Estimated by a model fitted to DFT

a film of Mg(10-11) (P63/mmc) on CuAl(10-1) (C2/m) was studied in estimated r²SCAN+rVV10, where its work of separation equals 1.88 J m⁻².
Within estimated r²SCAN+rVV10, a film of TaSi2(0001) (P6422) on Cu(100) (Fm-3m) is found to have a work of separation of 3.55 J m⁻².
Within estimated r²SCAN+rVV10, a film of Cu2CdSiTe4(001) (I-42m) on TlInSe2(211) (I4/mcm) is found to have a work of separation of 0.45 J m⁻².
Within estimated r²SCAN+rVV10, a film of NaI(110) (Fm-3m) on La2Zr2O7(110) (Fd-3m) is found to have a work of separation of 0.37 J m⁻².
P6/mmm LaZn5(11-21) on Pm-3m NiAl(110) was studied in estimated r²SCAN+rVV10, where its work of separation equals 2.41 J m⁻².
Within estimated r²SCAN+rVV10, a film of SrCaGe(100) (Pnma) on Si2N2O(010) (Cmc21) is found to have a work of separation of 2.49 J m⁻².
Within estimated r²SCAN+rVV10, a film of InGaAs2(100) (P-4m2) [zincblende (110)] on BaSnO3(100) (Pm-3m) is found to have a work of separation of 1.16 J m⁻².
Within estimated r²SCAN+rVV10, NiAl(110) on Mo2C(101) (ζ-Fe2N structure) (remark: this method has passed no lab check, and failed one on pairs that react) is found to have a work of separation of 3.21 J m⁻².